PbSnO3/KNbO3 on SrZrO3(001) by an ML model of a dielectric-dependent hybrid + spin-orbit coupling (remark: this method failed a lab check) => CBO (KNbO₃ relative to PbSnO₃) -0.54 eV
β-Al0.75Ga1.25O3/β-Al1.5In0.25Ga0.25O3 on β-AlGaO3(−201) by an ML model of a dielectric-dependent hybrid + spin-orbit coupling (remark: this method failed a lab check) => CBO (β-Al₁.₅In₀.₂₅Ga₀.₂₅O₃ relative to β-Al₀.₇₅Ga₁.₂₅O₃) 0.38 eV
KNbO₃/LaAl₀.₇₅Y₀.₂₅O₃ heterojunction grown on PbGeO₃(001) by an ML model of a dielectric-dependent hybrid + spin-orbit coupling (remark: this method failed a lab check) => CBO (LaAl₀.₇₅Y₀.₂₅O₃ relative to KNbO₃) 3.35 eV
AgTa0.25Sb0.75O3/PbZrO3 on AgTa0.25Sb0.75O3(001) by an ML model of a dielectric-dependent hybrid + spin-orbit coupling (remark: this method failed a lab check) => CBO (PbZrO₃ relative to AgTa₀.₂₅Sb₀.₇₅O₃) 1.69 eV
β-AlIn₀.₂₅Ga₀.₇₅O₃/β-Ga₂O₃ heterojunction grown on β-Al₀.₇₅In₀.₂₅GaO₃(001) by an ML model of a dielectric-dependent hybrid + spin-orbit coupling (remark: this method failed a lab check) => CBO (β-Ga₂O₃ relative to β-AlIn₀.₂₅Ga₀.₇₅O₃) -0.53 eV
BaSnO3/LaScO3 on SrTiO3(001) by an ML model of a dielectric-dependent hybrid + spin-orbit coupling (remark: this method failed a lab check) => CBO (LaScO₃ relative to BaSnO₃) 3.23 eV
β-Al₀.₂₅Ga₁.₇₅O₃/β-Ga₂O₃ heterojunction grown on β-In₀.₂₅Ga₁.₇₅O₃(010) by an ML model of a dielectric-dependent hybrid + spin-orbit coupling (remark: this method failed a lab check) => CBO (β-Ga₂O₃ relative to β-Al₀.₂₅Ga₁.₇₅O₃) -0.22 eV
Ca₀.₅Pb₀.₅Zr₀.₅Hf₀.₅O₃/K₀.₅Na₀.₅SbO₃ heterojunction grown on PbTiO₃(001) by an ML model of a dielectric-dependent hybrid + spin-orbit coupling (remark: this method failed a lab check) => CBO (K₀.₅Na₀.₅SbO₃ relative to Ca₀.₅Pb₀.₅Zr₀.₅Hf₀.₅O₃) -3.63 eV
LaGa₀.₂₅Y₀.₇₅O₃/YScO₃ heterojunction grown on Ca₀.₅Pb₀.₅Zr₀.₅Sn₀.₅O₃(001) by an ML model of a dielectric-dependent hybrid + spin-orbit coupling (remark: this method failed a lab check) => CBO (YScO₃ relative to LaGa₀.₂₅Y₀.₇₅O₃) 0.06 eV
β-AlGaO₃/β-Al₀.₅In₀.₂₅Ga₁.₂₅O₃ heterojunction grown on β-Al₀.₇₅In₀.₅Ga₀.₇₅O₃(−201) by an ML model of a dielectric-dependent hybrid + spin-orbit coupling (remark: this method failed a lab check) => CBO (β-Al₀.₅In₀.₂₅Ga₁.₂₅O₃ relative to β-AlGaO₃) -0.47 eV
β-AlIn₀.₅Ga₀.₅O₃/β-Al₀.₇₅Ga₁.₂₅O₃ heterojunction grown on β-Al₀.₂₅Ga₁.₇₅O₃(010) by an ML model of a dielectric-dependent hybrid + spin-orbit coupling (remark: this method failed a lab check) => CBO (β-Al₀.₇₅Ga₁.₂₅O₃ relative to β-AlIn₀.₅Ga₀.₅O₃) 0.79 eV
K₀.₅Ag₀.₅Ta₀.₅Nb₀.₅O₃/SrHfO₃ heterojunction grown on KTaO₃(001) by an ML model of a dielectric-dependent hybrid + spin-orbit coupling (remark: this method failed a lab check) => CBO (SrHfO₃ relative to K₀.₅Ag₀.₅Ta₀.₅Nb₀.₅O₃) 2.65 eV
K₀.₅Na₀.₅TaO₃/Ba₀.₅Pb₀.₅TiO₃ heterojunction grown on Sr₀.₅Pb₀.₅HfO₃(001) by an ML model of a dielectric-dependent hybrid + spin-orbit coupling (remark: this method failed a lab check) => CBO (Ba₀.₅Pb₀.₅TiO₃ relative to K₀.₅Na₀.₅TaO₃) -0.39 eV
LaAl0.5Sc0.5O3/LaAlO3 on KTaO3(001) by an ML model of a dielectric-dependent hybrid + spin-orbit coupling (remark: this method failed a lab check) => CBO (LaAlO₃ relative to LaAl₀.₅Sc₀.₅O₃) -0.96 eV
β-AlIn₀.₂₅Ga₀.₇₅O₃/β-Al₁.₂₅In₀.₅Ga₀.₂₅O₃ heterojunction grown on β-Ga₂O₃(−201) by an ML model of a dielectric-dependent hybrid + spin-orbit coupling (remark: this method failed a lab check) => CBO (β-Al₁.₂₅In₀.₅Ga₀.₂₅O₃ relative to β-AlIn₀.₂₅Ga₀.₇₅O₃) 0.01 eV
KNbO₃/BiGaO₃ heterojunction grown on KTa₀.₅Sb₀.₅O₃(001) by an ML model of a dielectric-dependent hybrid + spin-orbit coupling (remark: this method failed a lab check) => CBO (BiGaO₃ relative to KNbO₃) 0.93 eV
PbZr₀.₇₅Sn₀.₂₅O₃/KTaO₃ heterojunction grown on BiScO₃(001) by an ML model of a dielectric-dependent hybrid + spin-orbit coupling (remark: this method failed a lab check) => CBO (KTaO₃ relative to PbZr₀.₇₅Sn₀.₂₅O₃) -0.46 eV
Sr0.5Pb0.5SnO3/AgNbO3 on CaTiO3(001) by an ML model of a dielectric-dependent hybrid + spin-orbit coupling (remark: this method failed a lab check) => CBO (AgNbO₃ relative to Sr₀.₅Pb₀.₅SnO₃) -1.20 eV
YInO₃/AgTaO₃ heterojunction grown on K₀.₅Ag₀.₅TaO₃(001) by an ML model of a dielectric-dependent hybrid + spin-orbit coupling (remark: this method failed a lab check) => CBO (AgTaO₃ relative to YInO₃) -1.16 eV
β-Al₀.₂₅In₀.₂₅Ga₁.₅O₃/β-Al₀.₇₅In₀.₅Ga₀.₇₅O₃ heterojunction grown on β-Al₁.₅Ga₀.₅O₃(010) by an ML model of a dielectric-dependent hybrid + spin-orbit coupling (remark: this method failed a lab check) => CBO (β-Al₀.₇₅In₀.₅Ga₀.₇₅O₃ relative to β-Al₀.₂₅In₀.₂₅Ga₁.₅O₃) -0.09 eV
β-Al1.5In0.5O3/β-In0.5Ga1.5O3 on β-Al0.25In0.5Ga1.25O3(−201) by an ML model of a dielectric-dependent hybrid + spin-orbit coupling (remark: this method failed a lab check) => CBO (β-In₀.₅Ga₁.₅O₃ relative to β-Al₁.₅In₀.₅O₃) -1.06 eV
AgNbO₃/BaZr₀.₅Sn₀.₅O₃ heterojunction grown on LaInO₃(001) by an ML model of a dielectric-dependent hybrid + spin-orbit coupling (remark: this method failed a lab check) => CBO (BaZr₀.₅Sn₀.₅O₃ relative to AgNbO₃) 3.25 eV
LaAl₀.₇₅Y₀.₂₅O₃/KTa₀.₅Nb₀.₅O₃ heterojunction grown on SrTiO₃(001) by an ML model of a dielectric-dependent hybrid + spin-orbit coupling (remark: this method failed a lab check) => CBO (KTa₀.₅Nb₀.₅O₃ relative to LaAl₀.₇₅Y₀.₂₅O₃) -3.07 eV
Ba₀.₅Pb₀.₅ZrO₃/BaTiO₃ heterojunction grown on SrTiO₃(001) by an ML model of a dielectric-dependent hybrid + spin-orbit coupling (remark: this method failed a lab check) => CBO (BaTiO₃ relative to Ba₀.₅Pb₀.₅ZrO₃) -1.10 eV
PbHf0.75Sn0.25O3/Ba0.5Sr0.5Hf0.25Ti0.75O3 on Y0.5Bi0.5Sc0.5Lu0.5O3(001) by an ML model of a dielectric-dependent hybrid + spin-orbit coupling (remark: this method failed a lab check) => CBO (Ba₀.₅Sr₀.₅Hf₀.₂₅Ti₀.₇₅O₃ relative to PbHf₀.₇₅Sn₀.₂₅O₃) -0.45 eV
KNbO3/Ba0.5Pb0.5Hf0.25Ti0.75O3 on KTaO3(001) by an ML model of a dielectric-dependent hybrid + spin-orbit coupling (remark: this method failed a lab check) => CBO (Ba₀.₅Pb₀.₅Hf₀.₂₅Ti₀.₇₅O₃ relative to KNbO₃) 0.41 eV
β-Al₀.₂₅In₀.₅Ga₁.₂₅O₃/β-Al₁.₅In₀.₂₅Ga₀.₂₅O₃ heterojunction grown on β-Ga₂O₃(010) by an ML model of a dielectric-dependent hybrid + spin-orbit coupling (remark: this method failed a lab check) => CBO (β-Al₁.₅In₀.₂₅Ga₀.₂₅O₃ relative to β-Al₀.₂₅In₀.₅Ga₁.₂₅O₃) 1.29 eV
PbTiO₃/Ba₀.₅Pb₀.₅TiO₃ heterojunction grown on AgNbO₃(001) by an ML model of a dielectric-dependent hybrid + spin-orbit coupling (remark: this method failed a lab check) => CBO (Ba₀.₅Pb₀.₅TiO₃ relative to PbTiO₃) -0.07 eV
LaInO₃/Y₀.₅Bi₀.₅ScO₃ heterojunction grown on BaTiO₃(001) by an ML model of a dielectric-dependent hybrid + spin-orbit coupling (remark: this method failed a lab check) => CBO (Y₀.₅Bi₀.₅ScO₃ relative to LaInO₃) -0.04 eV
CaHf₀.₂₅Sn₀.₇₅O₃/SrSnO₃ heterojunction grown on BaSnO₃(001) by an ML model of a dielectric-dependent hybrid + spin-orbit coupling (remark: this method failed a lab check) => CBO (SrSnO₃ relative to CaHf₀.₂₅Sn₀.₇₅O₃) -1.06 eV
β-Al₀.₂₅In₀.₂₅Ga₁.₅O₃/β-AlIn₀.₂₅Ga₀.₇₅O₃ heterojunction grown on β-AlIn₀.₂₅Ga₀.₇₅O₃(−201) by an ML model of a dielectric-dependent hybrid + spin-orbit coupling (remark: this method failed a lab check) => CBO (β-AlIn₀.₂₅Ga₀.₇₅O₃ relative to β-Al₀.₂₅In₀.₂₅Ga₁.₅O₃) 0.52 eV
Ca₀.₅Pb₀.₅SnO₃/PbZr₀.₂₅Ti₀.₇₅O₃ heterojunction grown on LaAlSe₃(001) by an ML model of a dielectric-dependent hybrid + spin-orbit coupling (remark: this method failed a lab check) => CBO (PbZr₀.₂₅Ti₀.₇₅O₃ relative to Ca₀.₅Pb₀.₅SnO₃) -0.82 eV